Estimates, from a fitted model

# ML-estimated enthalpy of formation from the elements [eV per atom]; ML-estimated fusion temperature [K]; ML-estimated Debye temperature θ_D [kelvin]; ML-estimated volume per atom [Å³ per atom]; ML-estimated total thermal conductivity [W/(m K)]
S₁₃O₃₄: -1.19, 243, 220, 15.51, 2.7
As₇Dy₃K₈Zn₂: -0.83, 1263, 210, 29.4, 1.0
Cd₀.₀₉Zn₀.₉₁Se (cadmium zinc selenide): -0.85, 1610, 260, 23.2, 5.5
CrGa6S12: -0.86, 1348, 290, 22.2, 2.3
NbCl₀.₁F₄.₉: -3.11, 379, 230, 15.25, 1.3
Cd2As6: -0.04, 894, 210, 23.9, 1.6
ScSBr: -2.12, 1442, 240, 25.3, 4.0
SrGeN₂: -0.79, 1807, 400, 14.65, 6.8
PtBi3: -0.19, 811, 140, 27.5, 9
WSeO₆: -1.40, 858, 310, 13.74, 4.0
Mn₁₂As₅ (manganese arsenide): -0.27, 1225, 310, 14.52, 3.8
Li4ZnBr5.52Cl0.48: -1.69, 721, 210, 22.9, 0.75
Ca₂Se₃O₈: -1.84, 1043, 310, 15.26, 2.4
Ba₂MgO₆ (barium magnesium oxide): -2.14, 1491, 380, 14.10, 2.1
TeRhBi: -0.43, 1428, 260, 22.9, 4.1
AlP₃ (aluminum phosphide): -0.39, 1246, 470, 17.25, 7.1